Estimates for ideal, clean interfaces

ML-estimated r2SCAN+rVV10 predicts that Fd-3m HfMo2(110) on I4/mcm Ba3SiO5(112) (remark: this method failed a lab check: work of separation) has a separation work of 1.16 J/m^2.
ML-estimated r2SCAN+rVV10 gives Pm-3n W(111) on Pnma PtSi(100) a separation work of 5.37 J/m^2.
ML-estimated r2SCAN+rVV10 predicts that Zr9S2(001) [I4_1/amd] on a TiN(100) [Fm-3m] substrate has a separation work of 2.79 J/m^2.
ML-estimated r2SCAN+rVV10 predicts that CuInSe2(110) [I-42d] on a KI(100) [Fm-3m] substrate has a separation work of 0.25 J/m^2.
ML-estimated r2SCAN+rVV10 predicts that ScGe(001) [Cmcm] on a Co2AlSi2(0001) [P-3m1] substrate has a separation work of 2.47 J/m^2.
ML-estimated r2SCAN+rVV10 predicts that Cr3C2(101) [Pnma] on an Au(110) [Fm-3m] substrate has a separation work of 3.05 J/m^2.
ML-estimated r2SCAN+rVV10 gives ZrSi2(010) [Cmcm] on a Ni2Si(001) [Pnma] substrate a separation work of 4.2 J/m^2.
ML-estimated r2SCAN+rVV10 gives AcH2(111) [Fm-3m] on a ZrRh3(111) [Pm-3m] substrate a separation work of 2.59 J/m^2.
ML-estimated r2SCAN+rVV10 gives GeO2(100) [P4_2/mnm] on an OsAs2(101) [Pnnm] substrate a separation work of 1.09 J/m^2.
ML-estimated r2SCAN+rVV10 gives R-3m HgIn(01-12) on Pm-3m VIr3(111) a separation work of 2.67 J/m^2.
ML-estimated r2SCAN+rVV10 gives MoC(10-10) [P-6m2] on a ThN(100) [Fm-3m] substrate a separation work of 3.24 J/m^2.
ML-estimated r2SCAN+rVV10 gives TiS2(0001) [P-3m1] on a ScPO4(100) [I4_1/amd] substrate a separation work of 0.27 J/m^2.